Estimated by a model fitted to DFT

Compound & Case & Theory & Result \\
\hline
4H-SiC & single Te atom replacing C as a nearest neighbour of Ti at a site normally held by Si & ML-estimated HSE06 & binding energy with pair and constituents neutral 1.15 eV \\
monoclinic HfO2 & complex of a C_Hf substitution and a K_Hf substitution & surrogate HSE06 & binding energy with the Fermi level at the host's own trapped hole's level 1.07 eV \\